Values estimated by a neural network for real and hypothetical materials

crystal  symmetry  case  method  diffusion barrier [eV]
Tc3Ta  I4/mmm, #139  Vac_{Tc} migration, path: the easiest  ML-r2SCAN on a learned potential's paths  1.68
Gd2BaO4  Pnma, #62  Vac_{Ba} migration, ion charge: 2, path: the easiest  ML-HSE06 on a learned potential's paths  0.69
ordered Ga0.25Al0.75P  P-43m, #215  Vac_{Al} migration, ion charge: 3, path: the easiest  ML-HSE06 on a learned potential's paths  1.83
strontium titanate  Pm-3m, #221  Vac_{O} migration, ion charge: -2, path: the easiest  ML-HSE06 on a learned potential's paths  0.51
MoO3·H2O  P-1  O migration by the vacancy mechanism, charge: -2, path: the easiest  ML-HSE06 on a learned potential's paths  0.78
In3NaSi3P14  Pnma, #62  Vac_{Si} migration, ion charge: 2, path: the easiest  ML-r2SCAN on a learned potential's paths  1.58
Ga3Nb5  Cmmm, #65  Vac_{Nb} migration, path: the easiest  ML-r2SCAN on a learned potential's paths  1.04
barium zinc fluoride  Cmc2_1, #36  Vac_{Ba} migration, ion charge: 2, path: the easiest  ML-HSE06 on a learned potential's paths  1.54